Estimated by a model fitted to DFT

## Ti2N(210)/MnPt(110) stack
surrogate r²SCAN+rVV10 results
work of separation: 3.7 J/m²

## cubic La(100)/rhombohedral Al2O3(11-23) stack
surrogate r²SCAN+rVV10 results
remark: this method failed a lab check: work of separation
work of separation: 2.2 J/m²

## TaON(100)/Rb2TeCl6(100) stack
surrogate r²SCAN+rVV10 results
work of separation: 0.4 J/m²

## Sc(0001) in contact with GaN(11−20)
surrogate r²SCAN+rVV10 results
remark: this method failed its lab check
work of separation: 3.4 J/m²

## BaNb4O6(100)/ScSb(100) stack
surrogate r²SCAN+rVV10 results
work of separation: 2.4 J/m²

## Cr3C2(100)/Y2BiO2(001) stack
surrogate r²SCAN+rVV10 results
work of separation: 2.7 J/m²

## Y2C(0001)/HfB2(10-11) stack
surrogate r²SCAN+rVV10 results
work of separation: 2.8 J/m²

## Fd-3m LaNi2(100) on F-43m ZnS(100)
surrogate r²SCAN+rVV10 results
remark: this method failed a lab check: work of separation
work of separation: 2.5 J/m²